Estimated by a model fitted to DFT

Fm-3m TiC(100) on Fm-3m NdSe(100) was studied in ML-predicted r²SCAN+rVV10, where its W_sep equals 1.58 J m⁻².

the Cr5B3(112) (I4/mcm)/YSi2(001) (I4_1/amd) interface was studied in ML-predicted r²SCAN+rVV10, where its W_sep equals 3.61 J m⁻².